crystal & symmetry & functional & estimated energy gap [eV] \\
\hline
tetragonal Sr2GeN2 & P4_2/mbc, tetragonal & ML-HSE & 0.10 \\